{"compound": "Zn3HgTe4", "space_group": "Pmn21", "system": "nitrogen atom occupying a tellurium lattice site", "method": "an ML model of the study of a defect (r²SCAN+rVV10, against HSE06's band edges)", "remark": "further charges may be stable", "mid-gap defect formation energy in the most favourable chemical-potential limit [eV]": 2.7}
{"compound": "Ag2Sr2Ge2Te6O23", "space_group": "Pnnn", "system": "nitrogen atom occupying an oxygen lattice site, in the growth limit that most favours this defect", "method": "ML-r²SCAN with HSE06 band edges", "remark": "further charges may be stable", "defect formation enthalpy with the Fermi energy at midgap [eV]": 4.2}